Estimated by a model fitted to DFT

When an iron–calcium defect pair (Fe_{Hf}–Ca_{Hf}) in monoclinic hafnium oxide (P2₁/c, no. 14) is calculated with ML-DFT-HSE06, the Eb for (Ca_{Hf}-Fe_{Hf})⁻¹ formed from Ca_{Hf}⁰ + Fe_{Hf}⁻¹ (energy cost of separating the pair) is 0.83 eV.
When an oxygen–magnesium defect pair (Oᵢ–Mg_{Zr}) in monoclinic zirconia is calculated with estimated DFT-HSE06, the Eb for EF at midgap (energy cost of separating the pair) is 0.22 eV.